Estimated by a model fitted to DFT

At the ML-HSE level, the titanium-indium pair (Ti_Zn–In_Zn) in zinc oxide shows a binding energy (positive if they attract) (In_Zn(+1) + Ti_Zn(+2) → In_Zn–Ti_Zn(+3)) of -0.88 eV.

At the ML-HSE level, the fluorine-nitrogen pair (Fᵢ–N_Si) in 4H-silicon carbide shows a binding energy (positive if they attract) (N_Si(-1) + F_i(-1) → N_Si–F_i(-2)) of 0.55 eV.

At the ML-estimated HSE level, Ta on Hf's site next to interstitial Fe in monoclinic HfO2 in P21/c shows a binding energy (positive if they attract) (Fermi level at the host's own trapped hole's level) of -1.26 eV.

According to ML-predicted HSE, the calcium-beryllium pair (Ca_Zr–Be_Zr) in monoclinic zirconia has a binding energy (positive if they attract) (Be_Zr(-2) + Ca_Zr(-2) → Be_Zr–Ca_Zr(-4)) of -0.33 eV.

At the estimated HSE level, the carbon-silver pair (C_In–Ag_In) in indium phosphide shows a binding energy (positive if they attract) (Fermi level at mid-gap) of 0.84 eV.

At the ML-predicted HSE level, the aluminum-silver pair (Al_Ga–Ag_Ga) in gallium nitride shows a binding energy (positive if they attract) (Ag_Ga(-2) + Al_Ga(0) → Ag_Ga–Al_Ga(-2)) of 0.06 eV.

According to ML-HSE, the carbon-oxygen pair (Cᵢ–O_C) in diamond (carbon) has a binding energy (positive if they attract) (Fermi level at the valence band's top) of 3.48 eV.

At the estimated HSE level, the nickel-iron pair (Ni_Si–Fe_Zr) in zirconium silicate in I4₁/amd shows a binding energy (positive if they attract) (Fe_Zr(-2) + Ni_Si(-2) → Fe_Zr–Ni_Si(-4)) of -1.04 eV.

According to ML-estimated HSE, the copper-chlorine pair (Cuᵢ–Clᵢ) in silicon has a binding energy (positive if they attract) (Cl_i(0) + Cu_i(0) → Cl_i–Cu_i(0)) of 0.88 eV.

According to ML-predicted HSE, the selenium-carbon pair (Se_O–C_Y) in C-type yttrium oxide has a binding energy (positive if they attract) (between neutral defects) of 1.97 eV.

According to ML-estimated HSE, Mn on Ge's site next to interstitial Ni in rutile GeO2 in P42/mnm has a binding energy (positive if they attract) (Mn_Ge(-1) + Ni_i(0) → Mn_Ge–Ni_i(-1)) of 0.68 eV.

According to surrogate HSE, the sodium-iron pair (Na_Ga–Fe_Ga) in β-gallium oxide has a binding energy (positive if they attract) (Fermi level at the conduction band's bottom) of -0.31 eV.

At the estimated HSE level, Te on N's site next to interstitial Li in wurtzite AlN in P63mc shows a binding energy (positive if they attract) (Te_N(+1) + Li_i(+1) → Te_N–Li_i(+2)) of -0.24 eV.

According to ML-HSE, the carbon-germanium pair (Cᵢ–Ge_In) in c-indium oxide has a binding energy (positive if they attract) (Ge_In(+1) + C_i(+2) → Ge_In–C_i(+3)) of 0.24 eV.

According to ML-predicted HSE, Li on Al's site next to Zn on Al's site in alpha-Al2O3 in R-3c has a binding energy (positive if they attract) (Li_Al(+1) + Zn_Al(0) → Li_Al–Zn_Al(+1)) of 0.43 eV.

At the estimated HSE level, the vanadium interstitial neighboring silicon-site carbon in zinc-blende SiGe in F4̄3m (ordered mixed crystal) shows a binding energy (positive if they attract) (between neutral defects) of 0.45 eV.

At the ML-HSE level, beryllium incorporated on the tin sublattice next to rhenium incorporated on the tin sublattice in rutile stannic oxide shows a binding energy (positive if they attract) (Be_Sn(-1) + Re_Sn(+3) → Be_Sn–Re_Sn(+2)) of 1.83 eV.

At the ML-HSE level, the carbon-lanthanum pair (Cᵢ–La_Cu) in cuprite (cuprous oxide) shows a binding energy (positive if they attract) (Fermi level at the conduction band's bottom) of 1.73 eV.

According to estimated HSE, the tellurium-lithium pair (Te_P–Li_Ga) in gallium phosphide has a binding energy (positive if they attract) (Li_Ga(-1) + Te_P(+1) → Li_Ga–Te_P(0)) of 0.93 eV.

According to surrogate HSE, the tungsten-indium pair (W_Ga–In_Ga) in gallium arsenide has a binding energy (positive if they attract) (In_Ga(0) + W_Ga(+2) → In_Ga–W_Ga(+2)) of 0 eV.

At the ML-estimated HSE level, Te on O's site next to Y on Sr's site in tetragonal SrTiO3 in I4/mcm shows a binding energy (positive if they attract) (Te_O(0) + Y_Sr(+1) → Te_O–Y_Sr(+1)) of 0.06 eV.

According to estimated HSE, B on Hf's site next to Sr on Hf's site in HfZrO4 in Pc (an ordered alloy) has a binding energy (positive if they attract) (between neutral defects) of 1.8 eV.

According to ML-estimated HSE, the hafnium-fluorine pair (Hf_Mg–F_O) in magnesium oxide has a binding energy (positive if they attract) (F_O(+1) + Hf_Mg(+2) → F_O–Hf_Mg(+3)) of -1.14 eV.

According to ML-HSE, the sodium-molybdenum pair (Na_Zn–Mo_Zn) in zinc telluride has a binding energy (positive if they attract) (Fermi level at the valence band's top) of 0.38 eV.